{"formula": "ilmenite KSbO3", "xc": "ML-HSE06", "ε∞": 2.91}